Estimates, from a fitted model

Columns: ML-estimated Poisson's ratio ν; ML-estimated formation enthalpy [eV/atom]; ML-estimated volume per atom [Å³]; ML-estimated rigidity modulus [gigapascals]
Ti₀.₂₅Mo₀.₇₅C₀.₉₈: 0.24, -0.37, 10.4, 200
InAs₀.₂₉P₀.₇₁: 0.29, -0.35, 26, 32.6
P-3m1 Ba(HS)₂: 0.30, -1.14, 22, 10.0
LaGd2NbO7: 0.27, -3.60, 14.0, 71
Dy₂CaAl₂O₇: 0.24, -3.68, 10.9, 111
Co₂O₃: 0.28, -1.27, 9.0, 113
Fm-3m Ti₀.₉₈Zr₀.₀₂N₀.₉₆: 0.23, -1.78, 9.7, 192
Y₂Ag₇: 0.34, -0.23, 19.5, 29.8
BeSb: 0.20, -0.03, 19.0, 53
P6/mmm Mo₀.₇₆₈Ti₀.₀₃₂B₁.₈₆C₀.₁₄: 0.24, -0.33, 8.4, 179
ScIn: 0.32, -0.54, 23, 29.5
Ti3Zn2Ce3O2: 0.28, -1.35, 18.6, 47.1
Cs₅B₆Sb₁₁: 0.27, -0.14, 33, 12.0
Pnma FeHgAsO₄: 0.34, -1.30, 14.1, 27.1
Ni₃.₀₄Al₀.₈₈Ta₀.₀₇₂Nb₀.₀₀₈: 0.30, -0.40, 11.5, 82
Zr₃Si₀.₂Sn₀.₈C₂: 0.22, -0.97, 15.9, 104
GeSe₃Sn₂: 0.26, -0.41, 26, 17.8
Fm-3m Ti₆Nb₄Sn₇N₃: 0.28, -0.77, 16.4, 73
Cm SrScO2(NO3): 0.30, -2.32, 12.6, 34.5
YLi₂: 0.33, 0.01, 26, 8.3
MoTa: 0.35, -0.19, 16.6, 86
AsRh₈: 0.32, -0.13, 14.0, 97
Co₀.₉₅Pd₁.₀₅Zn₁₁: 0.30, -0.20, 14.2, 45.6
P4₂/nmc Ti₀.₇₇Sm₀.₂₃O₂: 0.32, -3.42, 11.6, 66
CdTiNi₂Sb₂: 0.30, -0.46, 18.5, 46.3
MgTi₂V₄C₄O₄: 0.26, -1.63, 9.8, 113
MoTiV: 0.36, -0.11, 15.5, 56
NiPdPt₂O₆: 0.33, -0.77, 11.0, 67
Cs₄Mg₃Si₅P₁₀: 0.26, -0.62, 26, 19.0
Mn₃Al₅Pd₆Au: 0.35, -0.66, 15.0, 46.5
R3m GeO: 0.21, -1.39, 15.4, 27.9
Ti4Sm4TeO16: 0.30, -3.33, 12.8, 68